Estimates, from a fitted model

For each compound: ML-estimated surface electron affinity [eV]; ML-estimated band gap [electronvolts]; ML-estimated energy of formation [eV/atom]; ML-estimated Debye temperature [K]
RbSnCl3 = 2.70 3.45 -1.59 161
GaH9N4 = 2.16 4.90 -0.31 413
Cu8SiSe7 = 4.27 1.19 -0.28 232
LiNdMgP2 = 2.98 1.49 -1.20 399
Bi9.75Tm3.25O20 = 2.12 2.71 -1.88 261
In0.9Ru0.1P = 4.52 1.22 -0.32 289
Ca3P3N7 = 1.08 4.46 -1.18 647
NiSbO2 = 3.54 1.88 -1.23 338
Fe2Se3 = 4.33 0.76 -0.35 214
CaSnH5N2Cl3 = 2.44 3.65 -0.95 241
CsAg = 1.68 2.31 0.00 94.6
SnH6NCl3O = 2.80 3.80 -0.79 221
Eu2Be2Te3Se2 = 3.93 1.11 -1.25 196
HgH2Li2O2As = 2.64 2.71 -1.03 229
Sr2LiCBr3N2 = 1.54 4.59 -1.52 210
Cs5MoCl9 = 2.97 2.24 -1.97 135
Zn2O = 4.02 1.75 -0.97 291
IBr3 = 4.63 1.80 -0.16 111
Sn0.25Ge0.75O2 = 5.89 4.22 -1.96 658
CsK2P [No. 225] = 0.85 1.23 -0.41 169
MgSi0.04C1.96 = 3.59 3.65 0.29 460
SnH6I3NO = 3.36 2.14 -0.56 149
In0.67SeS = 4.29 1.75 -0.46 194
K4O6 = 2.29 1.86 -1.09 283
Be1.3Sn0.7N2 = 3.16 2.91 -0.66 706
Zn4C6Br6N9Cl5 = 3.04 4.25 -0.18 166
Ca0.75Sr0.25Se = 2.35 3.81 -2.31 302
TbBN2 = 1.76 3.32 -1.48 451
In0.756Ga0.084Te = 4.24 0.78 -0.41 159
MgH2C2BrAs3 = 3.37 2.45 -0.04 202
CH6GePbI3 = 3.40 1.79 -0.18 136
Sr5Sn3O11 = 1.73 4.35 -2.72 471